At the ML-r2SCAN+rVV10 with HSE06 band edges level, monolayer PtSe2 on NiSi2(110) (remark: this method failed a lab check) shows a Schottky barrier height for electrons of 0.82 eV.